Surrogate-model predictions for known or invented materials (not first-principles results).

We ran ML-r2SCAN+rVV10 with HSE06 band edges on the H interstitial in AlNaS₂ (R3̄m) (remark: further charges may be stable) and found that its (+/0) donor level above the valence band is 2.3 eV.
When the (10-18) surface of Ti4ScN3 (P63/mmc) is calculated with an ML model of the study of adsorption in HSE06+D4 (starting from r2SCAN's structures), the H adsorption energy (HSE06+D4) is -1.6 eV.
When the a-Al₂O₃/TlCo interface is calculated with ML-DFT-r2SCAN (remark: a learned potential made the glass), the W_sep (unrelaxed) is 0.3 J/m².
We ran ML-DFT-r2SCAN on the (010) surface of Sc5Rh2Al4 (Pbam) and found that its specific surface energy is 1.6 J/m².
When amorphous In₀.₄₄La₀.₃Sn₀.₂₆O₁.₆₃ is calculated with ML-r2SCAN+rVV10 (remark: a learned potential made the glass), the E_form is -2.4 eV per atom.
We ran ML-HSE06 + spin-orbit coupling on In0.5625Ga0.4375As0.0625Sb0.9375/In0.5Al0.5As0.875Sb0.125 on In0.125Al0.875Sb(001) (remark: this method failed a lab check) and found that its valence band lineup (In₀.₅₆₂₅Ga₀.₄₃₇₅As₀.₀₆₂₅Sb₀.₉₃₇₅ measured from In₀.₅Al₀.₅As₀.₈₇₅Sb₀.₁₂₅) is 0.6 eV.
We ran ML-DD-RSH-CAM on the In interstitial in O₇Sr₂V₂ (P2₁/c) (remark: further charges may be stable) and found that its (+/0) donor level above the valence band is 4.7 eV.
When Cu₁₁In₂P₂₄Si₁₁ (C2) is calculated with ML-LAK, the estimated bandgap is 0.0 eV.
We ran ML-DFT-r2SCAN on La₄O₇S₃Si₂ (I4₁/amd) and found that its ion-clamped dielectric constant (r²SCAN) is 4.8.
When P63/mmc Cr2AlC(0001) on Pnma Ca2Ge(001) is calculated with ML-r2SCAN+rVV10 with HSE06 band edges (remark: this method failed a lab check), the electron Schottky barrier is 0.5 eV.
We ran ML-DFT-r2SCAN on P₂Pd₄U (P4₂/mnm) and found that its B_0 is 160 GPa.
When a neutral missing S atom in CdMgS₄Zn₂ (I4̄) (S-rich) is calculated with ML-r2SCAN+rVV10, the E_f is 3.6 eV.
We ran ML-DFT-r2SCAN on Sr4Zr3O10 (C2) and found that its ion-clamped dielectric constant (r²SCAN) is 4.0.
When the single-layer bismuth telluride/iridium(111) interface is calculated with ML-r2SCAN+rVV10 with HSE06 band edges (remark: this method failed a lab check), the electron Schottky barrier is -0.6 eV.
We ran ML-r2SCAN with HSE06 band edges on the LaIr₅/silicon(111) metal-semiconductor junction (remark: this method failed a lab check) and found that its electron Schottky barrier is 0.6 eV.
When the (211) surface plane of Cs₂F₅Fe (P4/mmm) is calculated with ML-r2SCAN+U, the specific surface energy is 0.3 J/m².
When NiO₆TaTi (P4₂nm) is calculated with ML-r2SCAN+U, the estimated bandgap is 0.5 eV.
When CdGdOP (Cc) is calculated with ML-DFT-r2SCAN, the modulus of rigidity is 39 GPa.
When CuGaTa (P6₃/mmc) is calculated with ML-DFT-r2SCAN, the B_0 is 185 GPa.
We ran ML-DFT-HSE06 on ordered W₀.₅Mo₀.₅S₄ (P1̄) and found that its electronic contribution to the dielectric constant is 6.7.
We ran ML-DFT-r2SCAN on CuTaZn₂ (F4̄3m) and found that its B_0 is 158 GPa.
When an In₀.₄₃₇₅Ga₀.₅₆₂₅As₀.₁₈₇₅P₀.₈₁₂₅/InGaP (In content 12.5%) heterostructure on In₀.₄₃₇₅Ga₀.₅₆₂₅As(001) is calculated with ML-HSE06 + spin-orbit coupling (remark: this method failed a lab check), the valence band lineup (In₀.₄₃₇₅Ga₀.₅₆₂₅As₀.₁₈₇₅P₀.₈₁₂₅ measured from In₀.₁₂₅Ga₀.₈₇₅P) is -0.1 eV.
When the (13̄1) surface plane of K₃LiS₁₂Zr₅ (P1) is calculated with ML-r2SCAN+rVV10, the IP is 5.4 eV.
We ran ML-r2SCAN+rVV10 on Br₁₄Cs₂I₄PuSn₂V₄ (P4₂/mnm) and found that its B_0 is 21 GPa.
We ran ML-r2SCAN with HSE06 band edges on the Ta₃Sn/AlGaN₂(0001) metal-semiconductor junction (remark: this method failed a lab check) and found that its electron Schottky barrier is 1.1 eV.
We ran ML-r2SCAN+rVV10 on P6/mmm magnesium diboride (101̄1) grown on R32 trinickel diselenide (101̄1) (remark: this method failed a lab check) and found that its separation work is 1.8 J/m².
When LiPd₂Zr₂ (I4/mmm) is calculated with ML-DFT-r2SCAN, the modulus of rigidity is 39 GPa.
We ran ML-DFT-r2SCAN on SrAgCuZn2 (Imm2) and found that its B_0 is 61 GPa.
When a MgSSe (Se content 56.25%)/In₀.₁₈₇₅Al₀.₁₂₅Ga₀.₆₈₇₅Sb heterostructure on InAs₀.₀₆₂₅P₀.₉₃₇₅(001) is calculated with ML-HSE06 + spin-orbit coupling (remark: this method failed a lab check), the valence band lineup (MgS₀.₄₃₇₅Se₀.₅₆₂₅ measured from In₀.₁₈₇₅Al₀.₁₂₅Ga₀.₆₈₇₅Sb) is -2.5 eV.
We ran ML-r2SCAN+rVV10 on amorphous Ti₀.₅₃Ga₀.₄₇O₁.₇₆₅ (remark: a learned potential made the glass) and found that its E_form is -2.7 eV per atom.
We ran ML-DFT-r2SCAN on amorphous Si₀.₇₅Zr₀.₁₄P₀.₁₁O₂.₀₅₅ (remark: a learned potential made the glass) and found that its low-frequency dielectric constant is 4.9.
When a HgMgS (Hg content 12.5%)/GaAsSb (Sb content 12.5%) heterostructure on GaAs(110) is calculated with ML-HSE06 + spin-orbit coupling (remark: this method failed a lab check), the valence band lineup (Hg₀.₁₂₅Mg₀.₈₇₅S measured from GaAs₀.₈₇₅Sb₀.₁₂₅) is -2.3 eV.